Surrogate-model predictions

| formula | theory | remark | result |
|---|---|---|---|
| Cmcm ScGe2(010) on Pca21 PtGeSe(100) | ML-predicted r2SCAN+rVV10 | this method failed a lab check: work of separation | work of separation (WoS) 2.06 J m-2 |
| hexagonal MoTe2(0001)/K2Pt(111) | ML-predicted r2SCAN+rVV10 | - | work of separation (WoS) 0.34 J m-2 |
| WC(11-20)/ThSe(100) | ML-predicted r2SCAN+rVV10 | - | work of separation (WoS) 2.72 J m-2 |
| La2Pd2O5(100)/hexagonal MoS2(0001) | ML-predicted r2SCAN+rVV10 | - | work of separation (WoS) 0.47 J m-2 |
| Pm-3m Ca3SnO(110) on I4/mmm Ba2HfS4(001) | ML-predicted r2SCAN+rVV10 | - | work of separation (WoS) 0.69 J m-2 |
| Na(110) coating on Sr-terminated SrZrO3(010) (orthorhombic perovskite structure) | ML-predicted r2SCAN+rVV10 | this method failed a lab check: a work of adhesion's change between two substrates | interfacial cleavage energy 0.51 J m-2 |
| P6/mmm BaAg5(10-10) on P63/mmc V2AlC(10-10) | ML-predicted r2SCAN+rVV10 | - | work of separation (WoS) 1.64 J m-2 |
| P63/mmc Ti2GaC(0001) on Fm-3m SrO(100) | ML-predicted r2SCAN+rVV10 | this method failed a lab check: work of separation | work of separation (WoS) 0.89 J m-2 |
| Fddd TiSi2(010) on Pnma SrCaGe(001) | ML-predicted r2SCAN+rVV10 | this method failed a lab check: work of separation | work of separation (WoS) 1.77 J m-2 |
| Cu3Au(100)/GeSe(001) | ML-predicted r2SCAN+rVV10 | this method failed a lab check: work of separation | work of separation (WoS) 1.63 J m-2 |
| Ti2AlC(0001)/δ-NbN(100) | ML-predicted r2SCAN+rVV10 | - | work of separation (WoS) 3.74 J m-2 |
| ThNi2(0001)/TiSe(10-10) | ML-predicted r2SCAN+rVV10 | - | work of separation (WoS) 2.58 J m-2 |
| Ag(110)/ZnWO4(110) | ML-predicted r2SCAN+rVV10 | this method failed a lab check: work of separation | work of separation (WoS) 0.87 J m-2 |
| Ag(100)/MgB2(10-11) | ML-predicted r2SCAN+rVV10 | - | work of separation (WoS) 1.98 J m-2 |
| Ti(10-11)/4H SiC(0001)A | ML-predicted r2SCAN+rVV10 | this method failed a lab check: work of separation | work of separation (WoS) 6.72 J m-2 |
| Sr2Nb2O7(010)/ZrGeTe4(010) | ML-predicted r2SCAN+rVV10 | - | work of separation (WoS) 0.23 J m-2 |
| HoRh(111)/V2AlC(0001) | ML-predicted r2SCAN+rVV10 | - | work of separation (WoS) 4.31 J m-2 |
| LaCuOSe(100)/NaBr(110) | ML-predicted r2SCAN+rVV10 | - | work of separation (WoS) 0.5 J m-2 |
| P6/mmm YbSi2(10-11) on R-3m Bi2Te2Se(0001) | ML-predicted r2SCAN+rVV10 | this method failed a lab check: work of separation | work of separation (WoS) 0.57 J m-2 |
| In(101)/NbGa3(112) | ML-predicted r2SCAN+rVV10 | - | work of separation (WoS) 1.55 J m-2 |
| Sn2S3(101)/CaF2(110) | ML-predicted r2SCAN+rVV10 | - | work of separation (WoS) 0.25 J m-2 |
| NbGa3(112)/TiSe(10-10) | ML-predicted r2SCAN+rVV10 | - | work of separation (WoS) 1.51 J m-2 |
| Ru4Si3(001)/FeAs2(010) | ML-predicted r2SCAN+rVV10 | this method failed a lab check: work of separation | work of separation (WoS) 2.66 J m-2 |
| YZn(111)/Ni(111) | ML-predicted r2SCAN+rVV10 | - | work of separation (WoS) 3.6 J m-2 |
| I4/mmm Gd2BiO2(103) on I41md TaP(001) | ML-predicted r2SCAN+rVV10 | - | work of separation (WoS) 2.9 J m-2 |
| Mg(0001) coating on NbSi2(0001) (C40 structure) | ML-predicted r2SCAN+rVV10 | this method has passed no lab check, and failed one on pairs that react | interfacial cleavage energy 2.07 J m-2 |
| FePt(001)/AlB2-type YSi2(10-10) | ML-predicted r2SCAN+rVV10 | - | work of separation (WoS) 3.82 J m-2 |
| Ti3O(0001)/InSb(111)B | ML-predicted r2SCAN+rVV10 | this method failed a lab check: work of separation | work of separation (WoS) 2.95 J m-2 |
| As(0001)/Na2O(111) | ML-predicted r2SCAN+rVV10 | this method failed a lab check: work of separation | work of separation (WoS) 0.41 J m-2 |
| P63/mmc Tm(0001) on Pnma PtGe(011) | ML-predicted r2SCAN+rVV10 | - | work of separation (WoS) 3.7 J m-2 |
| Sn(100)/monoclinic ZrO2(11-1) | ML-predicted r2SCAN+rVV10 | this method failed a lab check: work of separation | work of separation (WoS) 0.53 J m-2 |
| MnIr(112)/SmSF(001) | ML-predicted r2SCAN+rVV10 | this method failed a lab check: work of separation | work of separation (WoS) 1.76 J m-2 |